Surrogate-model predictions

S_int carrying total charge 0 in garnet Y3Al5O12 was studied in estimated r2SCAN, where its long-range migration barrier equals 0.86 eV.
Interstitial nitrogen diffusion in HfO2 [P21/c] (monoclinic, charge +1) was studied in surrogate HSE06, where its diffusion barrier equals 2.49 eV.
Within surrogate r2SCAN, N substituting O and migrating via a O vacancy [-1] in ZrO2 (tetragonal) is found to have an energy barrier for diffusion (excluding formation) of 2.38 eV.
Interstitial Fe atoms, q = +2 in HfSiO4 [I41/amd] (zircon-type) was studied in ML-HSE06, where its kinetic barrier to long-range diffusion equals 0.57 eV.